compound  symmetry  system  method  remark  result
Ba2MgGe2O7  P-421m  N on O's site  ML-r²SCAN with HSE06 band edges  further charges may be stable  (1-/0) charge transition level above the VBM 2.48 eV
Cu2CdSnTe3S  Cm, monoclinic  (10-1)-oriented surface  ML-r²SCAN+rVV10  -  surface energy 0.50 J m-2
glassy Si0.91Ga0.09O0.82N0.757  -  -  ML-r2SCAN  a learned potential made the glass  low-frequency dielectric constant 6.54
InxGa1−xAs (x = 0.9375)/GaAs1−xSbx (x = 0.375), coherently strained to (110)-oriented InP  -  -  ML-HSE06 with spin–orbit coupling  this method failed a lab check  valence band offset of In0.9375Ga0.0625As with respect to GaAs0.625Sb0.375 -0.18 eV